Estimates for ideal, clean interfaces

P21/m TaSe3(10-2) on Pmn21 AgCd2GaS4(100) / ML-predicted r2SCAN+rVV10 (remark: this method failed a lab check: work of separation) / work of separation W_sep: 0.32 J/m^2
Ta2C (10-10) with a FeCo (110) overlayer / ML-predicted r2SCAN+rVV10 / work of separation W_sep: 5.24 J/m^2
RbIO3 (11-20) with a ZnSe2 (110) overlayer / ML-predicted r2SCAN+rVV10 / work of separation W_sep: 0.72 J/m^2
YN (100) with a Zr2Si (001) overlayer / ML-predicted r2SCAN+rVV10 (remark: this method failed a lab check: work of separation) / work of separation W_sep: 2.42 J/m^2
Ag2BaGeS4 (001) with an AlF3 (01-12) overlayer / ML-predicted r2SCAN+rVV10 / work of separation W_sep: 0.86 J/m^2
P63/mmc Ti2GaC(0001) on Pm-3m TbHg(100) / ML-predicted r2SCAN+rVV10 / work of separation W_sep: 3.3 J/m^2
Bi2OS2 (001) with a Pb (100) overlayer / ML-predicted r2SCAN+rVV10 (remark: this method failed a lab check: work of separation) / work of separation W_sep: 0.42 J/m^2
P-6m2 ZrTe(10-11) on I4/mcm Ta5Ge3(101) / ML-predicted r2SCAN+rVV10 / work of separation W_sep: 3.34 J/m^2